Estimated by a model fitted to DFT

1. α-aluminum(III) oxide, defect pair of substitutional Na on the Al site and substitutional As on the Al site: estimated HSE06 (remark: shallow levels aren't counted) (2+/+) level relative to the valence band maximum 0.55 eV
2. 2H-moly disulfide, defect pair of a Be interstitial and substitutional Nb on the Mo site: estimated HSE06 (remark: shallow levels aren't counted) (+/0) level relative to the valence band maximum 1.37 eV
3. ferroelectric orthorhombic hafnium(IV) oxide, defect pair of substitutional Zr on the Hf site and substitutional Mo on the Hf site: ML-HSE06 (remark: shallow levels aren't counted) (0/-) level relative to the valence band maximum 4.53 eV
4. 4H-carborundum, defect pair of substitutional Cl on the C site and substitutional Au on the C site: ML-predicted HSE06 (remark: shallow levels aren't counted) (+/0) level relative to the valence band maximum 1.81 eV
5. α-quartz germanium(IV) oxide, defect pair of substitutional Sn on the Ge site and substitutional Li on the Ge site: ML-HSE06 (remark: shallow levels aren't counted) (0/-) level relative to the valence band maximum 1.85 eV
6. hafnium zirconate (HfZrO<sub>4</sub>) [Pc], defect pair of a Hf vacancy and substitutional In on the Zr site, long-range-ordered alloy: ML-predicted HSE06 (remark: shallow levels aren't counted) (2-/3-) level relative to the valence band maximum 1.95 eV
7. magnesium monoxide (MgO), defect pair of a Cl interstitial and substitutional Li on the Mg site: ML-HSE06 (remark: shallow levels aren't counted) (+/0) level relative to the valence band maximum 0.34 eV
8. indium monophosphide (InP), defect pair of a Mn interstitial and substitutional S on the P site: estimated HSE06 (remark: shallow levels aren't counted) (+/0) level relative to the valence band maximum 1.32 eV
9. germanium (Ge), defect pair of an O interstitial and a substitutional Ca dopant: surrogate HSE06 (remark: shallow levels aren't counted) (0/2-) level relative to the valence band maximum 0.58 eV
10. α-quartz silicon(IV) oxide, defect pair of a Cu interstitial and substitutional Nb on the Si site: ML-estimated HSE06 (remark: shallow levels aren't counted) (3+/2+) level relative to the valence band maximum 0.78 eV
11. aluminium nitride (AlN), defect pair of an O interstitial and substitutional Ca on the Al site: surrogate HSE06 (remark: shallow levels aren't counted) (0/-) level relative to the valence band maximum 1.39 eV
12. rutile TiO2 [P42/mnm], Sn on Ti's site next to Te on O's site: ML-predicted HSE06 (remark: shallow levels aren't counted) (2+/0) level relative to the valence band maximum 1.4 eV
13. monoclinic zirconium(IV) oxide [P2<sub>1</sub>/c], defect pair of substitutional Ge on the Zr site and substitutional As on the O site: surrogate HSE06 (remark: shallow levels aren't counted) (-/3-) level relative to the valence band maximum 4.36 eV
14. rhombohedral LaAlO3 [R-3c], Ge on La's site next to interstitial K: ML-HSE06 (remark: shallow levels aren't counted) (2+/0) level relative to the valence band maximum 3.38 eV
15. gallium mononitride (GaN), defect pair of substitutional Si on the N site and substitutional As on the Ga site: ML-HSE06 (remark: shallow levels aren't counted) (2+/+) level relative to the valence band maximum 0.38 eV
16. zinc-blende SiGe, defect pair of a Ni interstitial and substitutional N on the Ge site, long-range-ordered alloy: ML-HSE06 (remark: shallow levels aren't counted) (+/0) level relative to the valence band maximum 0.14 eV